Estimated by a model fitted to DFT

At the ML-HSE06 level, Ca on Ga's site next to Mg on Ga's site in zinc-blende GaAs (F-43m) shows a reaction energy gain for Ca_Ga(-1) + Mg_Ga(-1) + h⁺ → Ca_Ga–Mg_Ga(-1) of -0.01 eV.